Estimates for ideal, clean interfaces

| crystal | method | work of separation W_sep [J m⁻²] |
|---|---|---|
| I4/mcm Mo5Si3(101) on Pmmn Cu3Sn(100) | ML-r²SCAN+rVV10 | 3.06 |